the Ca-Pt-Au compound Ca2Pt2Au (Immm, orthorhombic) was studied in ML-r2SCAN meta-GGA, where its interband ε2 at 2 eV equals 11.4.

Within ML-r2SCAN+rVV10, the cesium rubidium tungsten sulfide CsRbWS4 (P2_1/m, monoclinic) is found to have a transverse sound velocity of 1.45 km s⁻¹.